Estimates for ideal, clean interfaces

R-3c GaF3(10-14) on R-3m B(11-20) was studied in ML-estimated r²SCAN+rVV10, where its work of separation equals 3.23 J/m².

Within ML-estimated r²SCAN+rVV10, Fm-3m HfC(100) on Pm-3m K3OI(100) (remark: this method failed a lab check: work of separation) is found to have a work of separation of 1 J/m².

Within ML-estimated r²SCAN+rVV10, ZrRu(100) [Pm-3m] with a FeNi(101) [P4/mmm] overlayer is found to have a work of separation of 4.13 J/m².

Within ML-estimated r²SCAN+rVV10, a film of Cu₃Au(111) on caesium chloride-structured RuSi(110) (remark: this method has passed no lab check, and failed one on pairs that react) is found to have a work of separation of 3.03 J/m².

Within ML-estimated r²SCAN+rVV10, GaP(100) [F-43m] with a PtIn₂(111) [Fm-3m] overlayer (remark: this method failed a lab check: work of separation) is found to have a work of separation of 1.35 J/m².

IrO₂(101) [P4₂/mnm] with a Zr(0001) [P6₃/mmc] overlayer was studied in ML-estimated r²SCAN+rVV10, where its work of separation equals 6.47 J/m².

ScVO₄(110) [I4₁/amd] with a Li₂CN₂(101) [I4/mmm] overlayer was studied in ML-estimated r²SCAN+rVV10, where its work of separation equals 0.55 J/m².

Within ML-estimated r²SCAN+rVV10, NbIr₃(110) [Pm-3m] with a W(111) [Im-3m] overlayer is found to have a work of separation of 6.52 J/m².

MoTe₂(0001) [P6₃/mmc] with a Pt₂Ge₃(100) [Pnma] overlayer was studied in ML-estimated r²SCAN+rVV10 (remark: this method failed a lab check: work of separation), where its work of separation equals 1.01 J/m².

Within ML-estimated r²SCAN+rVV10, KI(100) [Fm-3m] with a HoMg(100) [Pm-3m] overlayer (remark: this method failed a lab check: work of separation) is found to have a work of separation of 0.34 J/m².

Within ML-estimated r²SCAN+rVV10, P-6m2 LiPd(10-11) on I-43d Cu15Si4(110) is found to have a work of separation of 2.89 J/m².

Within ML-estimated r²SCAN+rVV10, ZrS₃(001) [P2₁/m] with a ZnTiO₃(10-14) [R-3] overlayer is found to have a work of separation of 0.33 J/m².

Ta(111) [Im-3m] with a ZrB₂(10-11) [P6/mmm] overlayer was studied in ML-estimated r²SCAN+rVV10, where its work of separation equals 3.92 J/m².

BiOI(001) [P4/nmm] with a LaScO₃(001) [Pnma] overlayer was studied in ML-estimated r²SCAN+rVV10, where its work of separation equals 0.39 J/m².

Within ML-estimated r²SCAN+rVV10, ScPtSb(110) [F-43m] with a ZnO(0001)B [P6₃mc] overlayer is found to have a work of separation of 1.83 J/m².

P63/mcm Zr5Si3(0001) on R-3m Pt3Te4(0001) was studied in ML-estimated r²SCAN+rVV10, where its work of separation equals 2.04 J/m².

Within ML-estimated r²SCAN+rVV10, Hf₅Te₄(110) [I4/m] with a Sn(110) [I4₁/amd] overlayer is found to have a work of separation of 1.02 J/m².

Within ML-estimated r²SCAN+rVV10, GaGeTe(0001) [R-3m] with a Pt₂Ge₃(100) [Pnma] overlayer (remark: this method failed a lab check: work of separation) is found to have a work of separation of 0.69 J/m².

Within ML-estimated r²SCAN+rVV10, Rb₂Se(110) [Fm-3m] with a SrHg(110) [Pm-3m] overlayer (remark: this method failed a lab check: work of separation) is found to have a work of separation of 0.74 J/m².

Within ML-estimated r²SCAN+rVV10, Pm-3m CuAu3(111) on I4/mcm Ta2Ni(211) is found to have a work of separation of 4.11 J/m².

Within ML-estimated r²SCAN+rVV10, P42/mnm TiO2(100) on P4/nmm LaOBr(001) is found to have a work of separation of 0.22 J/m².

Within ML-estimated r²SCAN+rVV10, a film of Nb(110) on Co2Si-structured Ni₂Si(100) (remark: this method has passed no lab check, and failed one on pairs that react) is found to have a work of separation of 4.15 J/m².

Within ML-estimated r²SCAN+rVV10, TaB₂(0001) [P6/mmm] with a Cu₃Sn(001) [Pmmn] overlayer is found to have a work of separation of 3.36 J/m².

SrNiF₆(10-10) [R-3m] with a V₅Si₃(110) [I4/mcm] overlayer was studied in ML-estimated r²SCAN+rVV10 (remark: this method failed a lab check: work of separation), where its work of separation equals 4.01 J/m².

a film of CuAu(101) on rock salt-structured BaO(110) was studied in ML-estimated r²SCAN+rVV10 (remark: this method failed a lab check: a work of adhesion's change between two substrates), where its work of separation equals 0.99 J/m².

WSi₂(110) [I4/mmm] with a PtSi(100) [Pnma] overlayer was studied in ML-estimated r²SCAN+rVV10, where its work of separation equals 2.95 J/m².

Pm-3n Nb3Au(100) on Fm-3m Cs2PbCl6(100) was studied in ML-estimated r²SCAN+rVV10 (remark: this method failed a lab check: work of separation), where its work of separation equals 2.06 J/m².

ThCu₂P₂(0001) [P-3m1] with a TiN(100) [Fm-3m] overlayer was studied in ML-estimated r²SCAN+rVV10 (remark: this method failed a lab check: work of separation), where its work of separation equals 1.08 J/m².

Within ML-estimated r²SCAN+rVV10, Ir(110) [Fm-3m] with a Nb₃Sn(111) [Pm-3n] overlayer is found to have a work of separation of 6.18 J/m².

PrOCl(001) [P4/nmm] with a Cu₃Al(001) [Pmmn] overlayer was studied in ML-estimated r²SCAN+rVV10 (remark: this method failed a lab check: work of separation), where its work of separation equals 0.46 J/m².

Within ML-estimated r²SCAN+rVV10, a film of Ga(010) on rhenium diboride-structured ReB₂(10−10) (remark: this method has passed no lab check, and failed one on pairs that react) is found to have a work of separation of 3.13 J/m².

Ni₃Sn₄(001) [C2/m] with an In(101) [I4/mmm] overlayer was studied in ML-estimated r²SCAN+rVV10, where its work of separation equals 1.42 J/m².